# Approximate values from a learned model for possibly hypothetical materials

formula, functional, remark, conduction band lineup (second layer measured from the first layer) [eV]
"CdTe0.625Se0.375–CdTe heterointerface, (001) orientation, at the in-plane lattice constant of GaSb", ML-HSE06 + SOC, this method failed a lab check, 0.4